Estimates, from a fitted model

ML-estimated band gap [electronvolts]
Ba2Gd0.4La0.6InSe5 is 2.31
Cu1 H3 K1 is 2.76
Te0.97Se0.03 is 0.36
HfS1.93Se0.07 is 1.88
Sn1.86Sb0.14N3.03O0.12 is 1.82
Sr3Ho0.08Sc1.92Ag2S2O5 is 2.95
Cu1.98Zn0.02PbO2 is 1.78
Ge1 K1 Nd1 S4 is 3.16
ordered Mg0.5Cd0.5C2O2N2 is 5.03
CsSrScSn3O9 is 3.89
In0.1B0.9N is 4.39
Au2S0.9O0.1 is 2.16
Ge1.5Sn0.5Sb2Te2Se3 is 0.69
RbGe0.8As0.2Br3 is 2.19
O6 Sb1 Sr2 Yb1 is 3.53
Ag1 Cs1 Se6 is 1.75
Fe1 O5 Te1 Yb1 is 2.87
Na4Ta2Fe2Cu3O13 is 1.75
In1 Nd1 Se3 is 1.23
Cd0.3Sr0.7O is 3.46
IBr0.9H0.1 is 1.63
O8 S1 Te3 is 3.77
Ga1.4Tl0.6Te3 is 0.95
Ca1 Na4 P2 is 1.82
Ba2MnAg1.84Cs0.02Se2O2 (I4/mmm) is 1.22
Ba1.812H2.518F0.1Br is 3.23
YbV1.8As1.2H6O6 is 2.08
LiDyS2 is 3.37
SBr4 is 2.40
ordered TlSe1.5S4.5 (P21/c, no. 14) is 1.98
BaTiN2 is 1.64
Sr6La6Ni3MoO21 is 2.43